Estimated by a model fitted to DFT

tetragonal TaP (001) with a cubic RhSi (111) overlayer; surrogate r²SCAN+rVV10; work of separation: 4.9 J/m²
tetragonal YSi$_2$ (001) with a fcc Pt (110) overlayer; surrogate r²SCAN+rVV10; work of separation: 5 J/m²
413 MAX phase AlTi$_4$N$_3$ (0001) with a cubic LaSe (100) overlayer; surrogate r²SCAN+rVV10; work of separation: 2.1 J/m²
tetragonal Sr$_4$P$_2$O (001) with a trigonal GeO$_2$ (10$\bar{1}$1) overlayer; surrogate r²SCAN+rVV10; work of separation: 1.8 J/m²
I4/mmm In(001) on Fm-3m Fe3Al(110); surrogate r²SCAN+rVV10; work of separation: 2.2 J/m²
rhombohedral RbPrSe$_2$ (10$\bar{1}$1) with a cubic ZrN (100) overlayer; surrogate r²SCAN+rVV10 (remark: this method failed a lab check: work of separation); work of separation: 0.5 J/m²
orthorhombic Ca$_2$Si (001) with a monoclinic TaTe$_2$ (20$\bar{1}$) overlayer; surrogate r²SCAN+rVV10 (remark: this method failed a lab check: work of separation); work of separation: 1 J/m²
Pnma SrNbO3(010) on Fm-3m NaCl(100); surrogate r²SCAN+rVV10 (remark: this method failed a lab check: work of separation); work of separation: 1.1 J/m²
Fm-3m GdSb(100) on P4/mbm KAlF4(001); surrogate r²SCAN+rVV10 (remark: this method failed a lab check: work of separation); work of separation: 0.4 J/m²
Pm-3m KMnF3(100) on I41/a BaWO4(001); surrogate r²SCAN+rVV10; work of separation: 0.9 J/m²
cubic YZn (100) with a C15 ScNi$_2$ (100) overlayer; surrogate r²SCAN+rVV10; work of separation: 3.6 J/m²
Ga (010)/B-terminated MgB$_2$ (0001) interface; surrogate r²SCAN+rVV10 (remark: this method has passed no lab check, and failed one on pairs that react); work of separation: 3.2 J/m²
La(001) on Ti-ended Ti2GaC(0001) (211 MAX structure); surrogate r²SCAN+rVV10 (remark: this method has passed no lab check, and failed one on pairs that react); work of separation: 2.6 J/m²
tetragonal TiAl$_3$ (112) with a kagome CoSn (10$\bar{1}$0) overlayer; surrogate r²SCAN+rVV10; work of separation: 3.2 J/m²
I4/mcm W2B(001) on Fm-3m Co2FeAl(100); surrogate r²SCAN+rVV10; work of separation: 6.1 J/m²
rhombohedral RbSmSe$_2$ (0001) with an orthorhombic FeAl$_6$ (001) overlayer; surrogate r²SCAN+rVV10 (remark: this method failed a lab check: work of separation); work of separation: 0.3 J/m²
hexagonal Tm (0001) with a cubic SrHg (111) overlayer; surrogate r²SCAN+rVV10; work of separation: 1.9 J/m²
tetragonal TaAs (001) with an orthorhombic PdGe (101) overlayer; surrogate r²SCAN+rVV10; work of separation: 3.7 J/m²
Na(110) on IrO2(100) (rutile structure); surrogate r²SCAN+rVV10 (remark: this method has passed no lab check, and failed one on pairs that react); work of separation: 2.3 J/m²
R-3m RbLaO2(0001) on P63/m Si3N4(0001); surrogate r²SCAN+rVV10; work of separation: 0.9 J/m²
orthorhombic Pb$_2$OClF (010) with a tetragonal KN$_3$ (112) overlayer; surrogate r²SCAN+rVV10; work of separation: 0.3 J/m²
tetragonal Pd$_4$S (110) with an orthorhombic IrGe (001) overlayer; surrogate r²SCAN+rVV10; work of separation: 3.2 J/m²
cubic Yb (111) with a cubic TaC (100) overlayer; surrogate r²SCAN+rVV10; work of separation: 2.2 J/m²
P6/mmm TiB2(10-12) on P4/nmm SrTiN2(001); surrogate r²SCAN+rVV10 (remark: this method failed a lab check: work of separation); work of separation: 1.5 J/m²
MoSi2-type OsAl$_2$ (101) with a tetragonal Ba$_2$SnO$_4$ (001) overlayer; surrogate r²SCAN+rVV10; work of separation: 1.7 J/m²
I4/mmm Pt2Si(100) on Fm-3m Ir2P(100); surrogate r²SCAN+rVV10; work of separation: 4.2 J/m²
spinel ZnRh$_2$O$_4$ (100) with a cubic CsPbBr$_3$ (100) overlayer; surrogate r²SCAN+rVV10; work of separation: 1.1 J/m²
tetragonal Ti$_4$O$_5$ (100) with a cubic TiC (100) overlayer; surrogate r²SCAN+rVV10; work of separation: 3 J/m²
rhombohedral Ge$_4$As$_2$Te$_7$ (0001) with an orthorhombic Cr$_3$C$_2$ (001) overlayer; surrogate r²SCAN+rVV10 (remark: this method failed a lab check: work of separation); work of separation: 2.2 J/m²
cubic CoSi (100) with a C15 LuIr$_2$ (110) overlayer; surrogate r²SCAN+rVV10; work of separation: 4.4 J/m²
spinel MgIn$_2$S$_4$ (100) with a CsCl-type TmTl (100) overlayer; surrogate r²SCAN+rVV10 (remark: this method failed a lab check: work of separation); work of separation: 3.2 J/m²
hexagonal Co (10$\bar{1}$1) with a hexagonal NbN (10$\bar{1}$1) overlayer; surrogate r²SCAN+rVV10; work of separation: 4 J/m²